Calculated results with some random noise added

ferroelectric orthorhombic HfO2, La at a Hf site beside C substituting for O by approximate HSE06 => binding energy (positive if they attract) (C_O(-1) + La_Hf(-1) → C_O–La_Hf(-2)) 0.22 eV